Estimates for ideal, clean interfaces

We ran surrogate r2SCAN+rVV10 on tetragonal WSi$_2$(001) on an orthorhombic SrSnO$_3$(001) substrate (remark: this method failed a lab check: work of separation) and found that its W$_{sep}$ is 2.51 J m⁻².
We ran surrogate r2SCAN+rVV10 on δ-TaNi$_3$(001) on a trigonal Li$_2$ZrF$_6$(10$\bar{1}$1) substrate (remark: this method failed a lab check: work of separation) and found that its W$_{sep}$ is 0.38 J m⁻².
We ran surrogate r2SCAN+rVV10 on hexagonal Be(0001) on a bcc Cr(100) substrate and found that its W$_{sep}$ is 3.25 J m⁻².
We ran surrogate r2SCAN+rVV10 on F-43m InAs(111)A on F-43m InP(111)B and found that its W$_{sep}$ is 2.19 J m⁻².
When hexagonal FeSn(0001) on a trigonal ZrTe$_2$(0001) substrate is calculated with surrogate r2SCAN+rVV10, the W$_{sep}$ is 0.75 J m⁻².
When monoclinic Y$_2$Si$_2$O$_7$(010) on an orthorhombic AlTaO$_4$(010) substrate is calculated with surrogate r2SCAN+rVV10, the W$_{sep}$ is 1.82 J m⁻².
When tetragonal AlInP$_2$(100) [zincblende (110)] on a defect chalcopyrite ZnIn$_2$Se$_4$(100) substrate is calculated with surrogate r2SCAN+rVV10, the W$_{sep}$ is 0.65 J m⁻².
We ran surrogate r2SCAN+rVV10 on tetragonal Nb$_5$Ge$_3$(211) on a face-centered cubic Au(111) substrate and found that its W$_{sep}$ is 2.99 J m⁻².
When hexagonal TaSi$_2$(0001) on a rhombohedral Sr$_3$P$_2$O$_8$(0001) substrate is calculated with surrogate r2SCAN+rVV10 (remark: this method failed a lab check: work of separation), the W$_{sep}$ is 0.78 J m⁻².
When Fm-3m PtSn2(110) on I-42m V3S(100) is calculated with surrogate r2SCAN+rVV10, the W$_{sep}$ is 2.31 J m⁻².
We ran surrogate r2SCAN+rVV10 on tetragonal InGaSb$_2$(100) [zincblende (110)] on a cubic antiperovskite Sr$_3$BiN(100) substrate and found that its W$_{sep}$ is 0.98 J m⁻².
When tetragonal Mo$_5$Si$_3$(101) on a CsCl-type YAg(100) substrate is calculated with surrogate r2SCAN+rVV10, the W$_{sep}$ is 3.53 J m⁻².
When P42/mcm AgTaF6(001) on I4/mmm Na2HgO2(110) is calculated with surrogate r2SCAN+rVV10, the W$_{sep}$ is 0.61 J m⁻².
When Al(001) on SiO2(001) (α-cristobalite structure) is calculated with surrogate r2SCAN+rVV10 (remark: this method failed a lab check: a work of adhesion's change between two substrates), the W$_{sep}$ is 1.81 J m⁻².
When orthorhombic WTe$_2$(001) on a tetragonal SrAu$_2$O$_4$(100) substrate is calculated with surrogate r2SCAN+rVV10 (remark: this method failed a lab check: work of separation), the W$_{sep}$ is 0.68 J m⁻².
We ran surrogate r2SCAN+rVV10 on RuAl(110) deposited on Ti-terminated Ti$_5$Si$_3$(0001) (remark: this method has passed no lab check, and failed one on pairs that react) and found that its W$_{sep}$ is 3.68 J m⁻².